| compound | symmetry | functional | reflectance (550 nm) [%] |
|---|---|---|---|
| Hf2AlHgAu11 intermetallic | P-6m2 | ML-DFT (r2SCAN) | 54.9 |
| BRhGe2 | P4mm | ML-DFT (r2SCAN) | 53.9 |